Output of a DFT surrogate for materials that may not exist

[ML-r²SCAN+rVV10] LaNi2(110)/Co2Si(001) interface (remark: this method failed a lab check): W_sep = 3.63 J m⁻²
[ML-r2SCAN meta-GGA] NH4AgBr3 in P-6m2, neutral bromine-site vacancy, Br-rich regime: E_form = 0.73 eV